Estimates for ideal, clean interfaces

When cubic PtAl(111) deposited on hexagonal LiPd(0001) is calculated with surrogate r2SCAN+rVV10, the interfacial work of separation is 2.79 J m⁻².

When cubic TiRe(100) deposited on trigonal Sb2Te(0001) is calculated with surrogate r2SCAN+rVV10, the interfacial work of separation is 2.83 J m⁻².

We ran surrogate r2SCAN+rVV10 on orthorhombic LaRh(111) deposited on cubic ThRh3(110) and found that its interfacial work of separation is 3.29 J m⁻².

When P3121 BaZnO2(10-12) on F-43m GaAs(110) is calculated with surrogate r2SCAN+rVV10, the interfacial work of separation is 1.57 J m⁻².

When cubic platinum(100) deposited on cubic lead sulfide (111) is calculated with surrogate r2SCAN+rVV10 (remark: this method failed a lab check: work of separation), the interfacial work of separation is 1.06 J m⁻².

We ran surrogate r2SCAN+rVV10 on hexagonal thallium(10-10) deposited on monoclinic gadolinium tantalate (001) (remark: this method failed a lab check: work of separation) and found that its interfacial work of separation is 0.5 J m⁻².

We ran surrogate r2SCAN+rVV10 on Fm-3m Yb(111) on P63/mmc Zr(10-11) and found that its interfacial work of separation is 2.08 J m⁻².

When cubic cesium(100) deposited on cubic YMg(100) is calculated with surrogate r2SCAN+rVV10, the interfacial work of separation is 0.48 J m⁻².

When scandium(0001) on magnesium oxide (110) (rock salt type) is calculated with surrogate r2SCAN+rVV10 (remark: this method failed a lab check: a work of adhesion's change between two substrates), the interfacial work of separation is 2.44 J m⁻².

We ran surrogate r2SCAN+rVV10 on cubic gold(111) deposited on cubic TbMg(100) and found that its interfacial work of separation is 3.22 J m⁻².

When Pm-3m CsPbCl3(110) on Pna21 MgGeN2(010) is calculated with surrogate r2SCAN+rVV10, the interfacial work of separation is 0.59 J m⁻².

We ran surrogate r2SCAN+rVV10 on hexagonal titanium aluminum carbide 312 (0001) deposited on trigonal IrGe4(0001) and found that its interfacial work of separation is 4.16 J m⁻².